Surrogate-model predictions

wurtzite gallium mononitride in P63mc, #186, pair made of yttrium at the gallium position and the beryllium interstitial (Y_Ga–Be_i); ML-hybrid DFT (HSE06); association energy for Y_Ga^{×} + Be_i^{••} → (Y_Ga–Be_i)^{••} (energy released on pairing) 0.37 eV
m-hafnium(IV) oxide, pair made of carbon at the hafnium position and niobium at the hafnium position (C_Hf–Nb_Hf); ML-estimated hybrid DFT (HSE06); association energy for neutral pair from neutral constituents (energy released on pairing) 0.4 eV